K2LiAlCl6 (space group Fm-3m)
functional: ML-r2SCAN meta-GGA
modulus of rigidity: 16 GPa

Sn(100) coating on O-terminated PdCoO2(0001) (delafossite structure)
functional: ML-r²SCAN+rVV10
remark: this method failed a lab check
work of separation: 2.3 J m⁻²

K(110) coating on Ca-terminated CaSnO3(010) (orthorhombic perovskite structure)
functional: ML-r²SCAN+rVV10
remark: this method failed a lab check
work of separation: 0.5 J m⁻²

film of TiGa3 on AlAs(110)
functional: ML-r2SCAN meta-GGA
interfacial energy σ: 1.2 J m⁻²

TlAgInCl6 (space group C2)
functional: ML-HSE06 hybrid DFT
estimated bandgap: 1.3 eV

Fr2LiTaS4 (space group Fddd)
functional: ML-r²SCAN+rVV10
hole eff. mass: 2.4 m_e

K4NiAgAs2 (space group C2/m), V_Ag⁰ center, in the silver-rich limit
functional: ML-r²SCAN+rVV10
E_form: 0.9 eV

Cu4ZnP10 (space group R3m), 300 K
functional: ML-r²SCAN+rVV10
isotopically pure lattice thermal conductivity: 1.5 W/m·K

cubic InSb(110) on a hexagonal MoTe2(0001) substrate
functional: ML-r²SCAN+rVV10 with HSE06 band edges
VBO (film relative to the substrate): 0.5 eV

AlSiRu (space group I4/mcm)
functional: ML-r2SCAN meta-GGA
remark: without LO-TO splitting
top zone-centre optical mode: 436 cm⁻¹

Y5Tc3 (space group P6_3/mcm), (0001) surface
functional: ML-r²SCAN+rVV10
electron work function: 2.8 eV

Pm-3m TiIr3(111) on F-43m GaAs(110)
functional: ML-r²SCAN+rVV10 with HSE06 band edges
remark: this method failed a lab check
Schottky barrier to the conduction band: 0.4 eV

Pm-3m FeCo(110) on P-1 HfZrO4(101) [baddeleyite (-101)]
functional: ML-r²SCAN+rVV10
remark: this method failed a lab check
work of separation: 1.6 J m⁻²

amorphous As10S8Se82
functional: an ML model of a learned potential
density: 3.9 g cm⁻³

Nd2InSbSe5 (space group Pnma)
functional: ML-r²SCAN+rVV10
bulk elastic modulus: 55 GPa

TiSe2 contact to monolayer MoS2
functional: ML-r²SCAN+rVV10 with HSE06 band edges
remark: this method failed a lab check
Schottky barrier to the conduction band: 1.2 eV